These calculated values have been blurred a little, so none is exact.

With the approximate r2SCAN+rVV10 with HSE06 band edges functional, the conduction band offset ΔEc (positive if lower in Ba2CaWO6) for a c-BN(100)/tetragonal Ba2CaWO6(001) junction works out to 3.7 eV.
In the approximate r2SCAN+rVV10 with HSE06 band edges description of a tetragonal Bi2OS2(001)/trigonal SrMg2As2(0001) junction, the conduction band offset ΔEc (positive if lower in SrMg2As2) is -2.34 eV.
Applied to a TiO2(112) (I4_1/amd)/pyrochlore La2Sn2O7(100) junction, approximate r2SCAN+rVV10 with HSE06 band edges gives the conduction band offset ΔEc (positive if lower in La2Sn2O7) as about 0.86 eV.
Question: For P42/nmc HfO2(001) on Cmc21 SrBi2Ta2O9(100), what is the conduction band offset ΔEc (positive if lower in SrBi2Ta2O9) in approximate r2SCAN+rVV10 with HSE06 band edges? Answer: about 2.25 eV.
The table lists the approximate r2SCAN+rVV10 with HSE06 band edges conduction band offset ΔEc (positive if lower in MoS2) for a tetragonal MgF2(101)/rhombohedral MoS2(0001) junction as about 3.6 eV.
